Machine-learning estimates, not calculations

| Compound | Functional | Remark | Work of separation [J/m²] |
|---|---|---|---|
| ScNi2(100)/Mo3Al2C(100) interface | estimated r2SCAN+rVV10 | - | 4.32 |
| Cs2S(001)/CaHBr(001) interface | estimated r2SCAN+rVV10 | - | 0.19 |
| ScPO4(100)/K2Te(111) interface | estimated r2SCAN+rVV10 | - | 0.28 |
| LiF(100)/SnO2(101) interface | estimated r2SCAN+rVV10 | - | 0.89 |
| La(111)/ZnF2(110) (rutile type) stack | estimated r2SCAN+rVV10 | this method failed a lab check: a work of adhesion's change between two substrates | 2.15 |
| ZrTe(10-10)/RuAl(100) interface | estimated r2SCAN+rVV10 | - | 2.67 |
| MoP(10-11)/Al(100) interface | estimated r2SCAN+rVV10 | - | 3.14 |
| Ti(0001)/ZrAl3(101) interface | estimated r2SCAN+rVV10 | - | 3.8 |
| ScPdSb(100)/CsBr(100) interface | estimated r2SCAN+rVV10 | - | 0.68 |
| Dy(0001)/MgF2(100) interface | estimated r2SCAN+rVV10 | this method failed a lab check: work of separation | 0.96 |
| Mo(110) on LiTaO3(10−10) (lithium niobate structure) | estimated r2SCAN+rVV10 | this method failed a lab check: a work of adhesion's change between two substrates | 1.74 |
| Ta2Si(101)/SrZn2P2(10-11) interface | estimated r2SCAN+rVV10 | this method failed a lab check: work of separation | 1.88 |
| Co2B(110)/MgI2(0001) interface | estimated r2SCAN+rVV10 | this method failed a lab check: work of separation | 0.68 |
| P2/c YTaO4(010) on P63mc AlN(0001)A | estimated r2SCAN+rVV10 | - | 1.73 |
| Ir(001)/LaGaO3(100) (orthorhombic perovskite type) stack | estimated r2SCAN+rVV10 | this method failed a lab check: a work of adhesion's change between two substrates | 1.99 |
| TiGa3(101)/PdHg(101) interface | estimated r2SCAN+rVV10 | - | 2.34 |
| Bi(0001)/YAg(111) interface | estimated r2SCAN+rVV10 | - | 1.8 |
| WC(11-20)/YMg(100) interface | estimated r2SCAN+rVV10 | - | 3.36 |
| AuZn(111)/CoPt(001) interface | estimated r2SCAN+rVV10 | - | 3.64 |
| Ta3S2(010)/NiB(010) interface | estimated r2SCAN+rVV10 | - | 0.74 |
| CaCN2(01-12)/Si(110) interface | estimated r2SCAN+rVV10 | - | 1.19 |
| Al(110)/CaGe2O5(100) interface | estimated r2SCAN+rVV10 | this method failed a lab check: work of separation | 1.86 |
| P-6m2 ZrTe(10-11) on P-4m2 CdZnTe2(112) [zincblende (110)] | estimated r2SCAN+rVV10 | this method failed a lab check: work of separation | 1.32 |
| Mo(100)/PdSi(101) interface | estimated r2SCAN+rVV10 | - | 4.13 |
| V3Si(110)/fcc Co(100) interface | estimated r2SCAN+rVV10 | - | 4.75 |
| Al(001)/HfSiO4(101) (zircon type) stack | estimated r2SCAN+rVV10 | this method failed a lab check: a work of adhesion's change between two substrates | 1.21 |
| V6Si5(110)/RuAl(111) interface | estimated r2SCAN+rVV10 | - | 5.65 |
| Pb(111)/TiO2(001) (brookite structure) stack | estimated r2SCAN+rVV10 | this method failed a lab check: a work of adhesion's change between two substrates | 0.45 |
| ferroelectric orthorhombic ZrO2(100)/CaMg2As2(0001) interface | estimated r2SCAN+rVV10 | - | 1.54 |
| Pd(110)/Sc2Si2O7(110) interface | estimated r2SCAN+rVV10 | this method failed a lab check: work of separation | 1.02 |
| I-42d AgInS2(110) on Fm-3m ScN(100) | estimated r2SCAN+rVV10 | - | 0.65 |
| Nb(110)/WO3(001) (monoclinic tungsten trioxide type) stack | estimated r2SCAN+rVV10 | this method failed a lab check: a work of adhesion's change between two substrates | 2.69 |